Surrogate-model predictions for known or invented materials:

At the ML-r2SCAN level, the lithium gadolinium nitride Li$_{3}$GdN$_{2}$ [P$\bar{3}$m1, #164] shows a largest spin magnetic moment in an atom-centered sphere of 7.01 μB.
According to ML-r2SCAN, the silver manganese hafnium sulfide Ag$_{2}$MnHfS$_{4}$ [I$\bar{4}$2m, #121] has a largest spin magnetic moment in an atom-centered sphere of 4.21 μB.
At the ML-r2SCAN level, Sc2CuPdC [P4/mmm] shows a largest spin magnetic moment in an atom-centered sphere of 0.15 μB.
At the ML-r2SCAN level, intermetallic Li$_{2}$UBi$_{2}$ [P$\bar{3}$m1, #164] shows a largest spin magnetic moment in an atom-centered sphere of 2.73 μB.
According to ML-r²SCAN+U, the manganese hafnium oxide MnHfO$_{4}$ [Cmmm, #65] has a largest spin magnetic moment in an atom-centered sphere of 2.63 μB.
At the ML-r²SCAN+U+rVV10 level, the barium strontium cobalt oxide BaSrCoO$_{9}$ [P2$_{1}$, #4] shows a largest spin magnetic moment in an atom-centered sphere of 1.95 μB.
At the ML-r²SCAN+U level, PuO [Fm-3m] shows a largest spin magnetic moment in an atom-centered sphere of 5.08 μB.
At the ML-r2SCAN level, the erbium nickel telluride Er$_{4}$NiTe [Pnma, #62] (remark: 4f moments left out) shows a largest spin magnetic moment in an atom-centered sphere of 0.10 μB.